Estimates for ideal, clean interfaces

{"compound": "Pmmn Cu3Sn(100)/Pm-3m ScRh3(111) junction", "method": "ML-predicted r2SCAN+rVV10", "work of separation [J m⁻²]": 3.61}
{"compound": "I4/mmm Gd2BiO2(001)/I-42d AgAlSe2(101) junction", "method": "ML-predicted r2SCAN+rVV10", "remark": "this method failed a lab check: work of separation", "work of separation [J m⁻²]": 1.91}
{"compound": "Cmcm ScGe(001)/P63mc ZnS(10-10) junction", "method": "ML-predicted r2SCAN+rVV10", "remark": "this method failed a lab check: work of separation", "work of separation [J m⁻²]": 0.94}
{"compound": "Pm-3m TiRe(100)/Pm-3m Cu3Au(111) junction", "method": "ML-predicted r2SCAN+rVV10", "work of separation [J m⁻²]": 3.75}
{"compound": "I4/mcm W2B(211)/I41/amd Mo2N(100) junction", "method": "ML-predicted r2SCAN+rVV10", "work of separation [J m⁻²]": 4.33}
{"compound": "P4/mmm CoPt(101)/I4/mmm Ba2ZnN2(101) junction", "method": "ML-predicted r2SCAN+rVV10", "remark": "this method failed a lab check: work of separation", "work of separation [J m⁻²]": 0.85}
{"compound": "Fm-3m Cu(110)/P63/mmc Be(0001) junction", "method": "ML-predicted r2SCAN+rVV10", "work of separation [J m⁻²]": 3.15}
{"compound": "P4/mmm CoPt(101)/P63/mmc Be(10-11) junction", "method": "ML-predicted r2SCAN+rVV10", "work of separation [J m⁻²]": 4.46}
{"compound": "I4/mmm Pa(110) on Ccce AuSn4(001)", "method": "ML-predicted r2SCAN+rVV10", "work of separation [J m⁻²]": 2.39}
{"compound": "P63/mmc Ti(0001)/Pbcn FeAl3Si2(001) junction", "method": "ML-predicted r2SCAN+rVV10", "work of separation [J m⁻²]": 3.99}
{"compound": "P6/mmm ThNi2(10-11)/Pmmn Cu3Al(021) junction", "method": "ML-predicted r2SCAN+rVV10", "work of separation [J m⁻²]": 2.88}
{"compound": "P63/mmc VP(10-10) on P-3m1 CaMg2N2(10-11)", "method": "ML-predicted r2SCAN+rVV10", "remark": "this method failed a lab check: work of separation", "work of separation [J m⁻²]": 0.83}
{"compound": "Fd-3m NdMg2(100)/P-6m2 WN(10-12) junction", "method": "ML-predicted r2SCAN+rVV10", "work of separation [J m⁻²]": 3.26}
{"compound": "Cd(0001)/TiB(210)", "method": "ML-predicted r2SCAN+rVV10", "remark": "this method has passed no lab check, and failed one on pairs that react", "work of separation [J m⁻²]": 2}
{"compound": "Fm-3m CrN(100)/P4/nmm ThOTe(001) junction", "method": "ML-predicted r2SCAN+rVV10", "work of separation [J m⁻²]": 0.61}
{"compound": "R-3m KErTe2(10-11)/P-3m1 BaMg2P2(10-11) junction", "method": "ML-predicted r2SCAN+rVV10", "work of separation [J m⁻²]": 0.59}
{"compound": "P-6m2 WC(11-20) on I4/mcm Ta2Ni(101)", "method": "ML-predicted r2SCAN+rVV10", "work of separation [J m⁻²]": 5.36}
{"compound": "I-4 ZnIn2Te4(100)/Fd-3m Si(100) junction", "method": "ML-predicted r2SCAN+rVV10", "work of separation [J m⁻²]": 1.13}
{"compound": "P63/mmc Zr(10-11)/Pnma NiGe(001) junction", "method": "ML-predicted r2SCAN+rVV10", "work of separation [J m⁻²]": 4.4}
{"compound": "Im-3m Ta(100)/Pna21 ZnSiN2(010) junction", "method": "ML-predicted r2SCAN+rVV10", "remark": "this method failed a lab check: work of separation", "work of separation [J m⁻²]": 3.14}
{"compound": "P63/mmc La(0001)/P3121 AlAsO4(0001) junction", "method": "ML-predicted r2SCAN+rVV10", "remark": "this method failed a lab check: work of separation", "work of separation [J m⁻²]": 3.05}
{"compound": "P63mc PbI2(0001)/P63mc CdS(0001)A junction", "method": "ML-predicted r2SCAN+rVV10", "work of separation [J m⁻²]": 0.76}
{"compound": "Pnma NiGe(101)/P42/mnm TiO2(110) junction", "method": "ML-predicted r2SCAN+rVV10", "remark": "this method failed a lab check: work of separation", "work of separation [J m⁻²]": 1.05}
{"compound": "Im-3m K(100)/Im-3m Mo(110) junction", "method": "ML-predicted r2SCAN+rVV10", "work of separation [J m⁻²]": 1.02}
{"compound": "Fm-3m Na2S(110)/Cmcm BaZnOS(110) junction", "method": "ML-predicted r2SCAN+rVV10", "work of separation [J m⁻²]": 0.99}
{"compound": "P-43n Ag3PO4(110)/I-42d CuAlTe2(110) junction", "method": "ML-predicted r2SCAN+rVV10", "work of separation [J m⁻²]": 1.17}
{"compound": "CuPd(110) on Ga2O3(0001) (corundum structure)", "method": "ML-predicted r2SCAN+rVV10", "remark": "this method failed a lab check: a work of adhesion's change between two substrates", "work of separation [J m⁻²]": 1.52}
{"compound": "W(110) on B-ended MgB2(0001) (aluminium diboride structure)", "method": "ML-predicted r2SCAN+rVV10", "remark": "this method has passed no lab check, and failed one on pairs that react", "work of separation [J m⁻²]": 6.46}
{"compound": "Fm-3m ZrC(100)/P212121 BaSiO3(001) junction", "method": "ML-predicted r2SCAN+rVV10", "remark": "this method failed a lab check: work of separation", "work of separation [J m⁻²]": 0.7}
{"compound": "Al(111) on PbF2(111) (fluorite structure)", "method": "ML-predicted r2SCAN+rVV10", "remark": "this method failed a lab check: a work of adhesion's change between two substrates", "work of separation [J m⁻²]": 0.92}
{"compound": "Fm-3m TaN(100)/P-3m1 Li2CeN2(0001) junction", "method": "ML-predicted r2SCAN+rVV10", "remark": "this method failed a lab check: work of separation", "work of separation [J m⁻²]": 1.29}
{"compound": "Fd-3m TiW(111) [bcc (111)]/Fm-3m Ir2P(111) junction", "method": "ML-predicted r2SCAN+rVV10", "work of separation [J m⁻²]": 6.55}